Machine-learning estimates (not calculations).

amorphous Sn64Zr20Ge16 oxide by ML-r²SCAN (remark: a learned potential made the glass) → static dielectric constant 14.9
a-Zr0.42Hf0.34Te0.24O2 by ML-r²SCAN (remark: a learned potential made the glass) → static dielectric constant 19.3
a-Ta2O5-Al2O3-WO3 (16.8 mol% Al2O3 and 13.1 mol% WO3, balance Ta2O5) by ML-r²SCAN (remark: a learned potential made the glass) → static dielectric constant 15.0
amorphous Zr29Se63Ag8 by ML-r²SCAN (remark: a learned potential made the glass) → static dielectric constant 21.8